Learned estimates of DFT results for real and hypothetical materials (not first-principles results).

ML-r²SCAN run on V9GaAs7Pd16 (P-6m2) finished: reflectivity for light of wavelength 550 nm = 54 %
ML-r²SCAN run on Ti5Cu (Cmcm) finished: reflectivity for light of wavelength 550 nm = 56 %
ML-r²SCAN run on CaPd3Al7 (R-3c) finished: reflectivity for light of wavelength 550 nm = 55 %
ML-r²SCAN run on LaBaPt2Be (I-4m2) finished: reflectivity for light of wavelength 550 nm = 42 %
ML-r²SCAN run on YSc2Al2 (Cmcm) finished: reflectivity for light of wavelength 550 nm = 57 %
ML-r²SCAN run on Ca2Zn4Si4Pd9 (R3m) finished: reflectivity for light of wavelength 550 nm = 57 %
ML-r²SCAN run on Zn4CuZr (P4/mmm) finished: reflectivity for light of wavelength 550 nm = 50 %
ML-r²SCAN run on Fe6AuZn (I4/mmm) finished: reflectivity for light of wavelength 550 nm = 55 %
ML-r²SCAN+rVV10 run on Sr3Ge4Sb2 (C2/m) finished: reflectivity for light of wavelength 550 nm = 44 %
ML-r²SCAN+rVV10 run on Sb3O5F4 (C2/c) finished: reflectivity for light of wavelength 550 nm = 5 %
ML-r²SCAN run on Ca2Pt4Si3P (P-4m2) finished: reflectivity for light of wavelength 550 nm = 56 %
ML-r²SCAN run on Pd2Au3In (Fddd) finished: reflectivity for light of wavelength 550 nm = 55 %
ML-r²SCAN run on Ba2SrLa (R3m) finished: reflectivity for light of wavelength 550 nm = 56 %
ML-r²SCAN+rVV10 run on La6SbAs3N2 (C2/m) finished: reflectivity for light of wavelength 550 nm = 32 %
ML-r²SCAN run on CaTa2B6 (P6/mmm) finished: reflectivity for light of wavelength 550 nm = 53 %
ML-r²SCAN run on TiGaAl2 (P4/mmm) finished: reflectivity for light of wavelength 550 nm = 47 %